Surrogate-model predictions

According to estimated HSE06, substitutional Br on the O sublattice next to interstitial Cu in quartz (SiO2) (space group P3221) has a complex binding energy, Br_O(+1) + Cu_i(+2) → Br_O–Cu_i(+3) of -1.41 eV.
At the ML-estimated HSE06 level, a complex of Y occupying one Mo site and substitutional Sn on the Mo site at nearest-neighbour separation in bulk 2H-MoS2 shows a complex binding energy, Sn_Mo(-1) + Y_Mo(-1) → Sn_Mo–Y_Mo(-2) of -0.06 eV.
According to surrogate HSE06, the N_O-Na_i complex in monoclinic HfO2 has a binding energy (attraction positive) for N_O(+2) + Na_i(+1) → N_O–Na_i(+3) of -0.39 eV.
According to ML-HSE06, a single Be atom replacing Zn paired with Ca occupying one Zn site at nearest-neighbour distance in InGaZnO4 (space group P2/m) (an ordered alloy) has a stabilization energy of the pair in Be_Zn(+1) + Ca_Zn(0) → Be_Zn–Ca_Zn(+1) of 0.3 eV.
According to surrogate HSE06, Fe occupying one Al site directly beside N on the O sublattice in alpha-Al2O3 (space group R-3c) has a binding energy for Fe_Al(-2) + N_O(-1) → Fe_Al–N_O(-3) of -1.04 eV.
At the surrogate HSE06 level, Na on Zr's site next to Ta on Zr's site in monoclinic ZrO2 shows a binding energy (positive if they attract) (between neutral defects) of 4.73 eV.
At the ML-HSE06 level, the Y_Ga-Li_i complex in In0.5Ga0.5As, with In and Ga in alternate (001) planes (the real alloy is mostly random) shows a binding energy (positive if they attract) (between neutral defects) of 0.11 eV.
According to estimated HSE06, C on Ga's site next to interstitial Fe in alpha-GaN has a neutral binding energy of 1.57 eV.